Estimated by a model fitted to DFT

With ML-predicted r²SCAN+rVV10, we obtain for the Mo₂B(001)/NaN₃(011̄2) interface (remark: this method failed a lab check: work of separation) a work of separation W_sep of 0.94 J/m^2. Calculations on the ScRh₃(100)/GeSe(100) interface with ML-predicted r²SCAN+rVV10 (remark: this method failed a lab check: work of separation) yield a work of separation W_sep of 2.42 J/m^2. Calculations on Cmcm TiSi2(001) on Fm-3m PbS(110) with ML-predicted r²SCAN+rVV10 (remark: this method failed a lab check: work of separation) yield a work of separation W_sep of 0.93 J/m^2. Calculations on the WSi₂(110)/Ca₃Ti₂O₇(100) interface with ML-predicted r²SCAN+rVV10 (remark: this method failed a lab check: work of separation) yield a work of separation W_sep of 1.33 J/m^2. Calculations on the TiSi₂(111) (Fddd)/Ca(100) interface with ML-predicted r²SCAN+rVV10 yield a work of separation W_sep of 1.99 J/m^2. With ML-predicted r²SCAN+rVV10, we obtain for the NbIr₃(110)/NiGe(101) interface a work of separation W_sep of 4.24 J/m^2. With ML-predicted r²SCAN+rVV10, we obtain for the Pd(100)/ZrTe(101̄1) interface a work of separation W_sep of 3.73 J/m^2. Calculations on the Nb₄N₅(100)/Ti₂InN(0001) interface with ML-predicted r²SCAN+rVV10 yield a work of separation W_sep of 4.45 J/m^2. Calculations on the Cr(110)/Ba₃TiS₅(001) interface with ML-predicted r²SCAN+rVV10 (remark: this method failed a lab check: work of separation) yield a work of separation W_sep of 1.18 J/m^2. Calculations on Amm2 BaTiO3(010) on Cmce BaSiN2(010) with ML-predicted r²SCAN+rVV10 yield a work of separation W_sep of 0.59 J/m^2. With ML-predicted r²SCAN+rVV10, we obtain for the ThGe(100)/Sr(101̄0) interface a work of separation W_sep of 1.2 J/m^2. With ML-predicted r²SCAN+rVV10, we obtain for the HfIr₃(100)/tetragonal YSi₂(103) interface a work of separation W_sep of 5.82 J/m^2. With ML-predicted r²SCAN+rVV10, we obtain for the BeTe(110)/LaRhO₃(100) interface a work of separation W_sep of 2.16 J/m^2. Calculations on the HfB₂(0001)/YSi(111) interface with ML-predicted r²SCAN+rVV10 yield a work of separation W_sep of 3.25 J/m^2. Calculations on Pm-3m PrB6(111) on Cmcm SrSn(010) with ML-predicted r²SCAN+rVV10 yield a work of separation W_sep of 0.92 J/m^2. With ML-predicted r²SCAN+rVV10, we obtain for the WC(112̄0)/BiGaO₃(100) interface (remark: this method failed a lab check: work of separation) a work of separation W_sep of 2.74 J/m^2.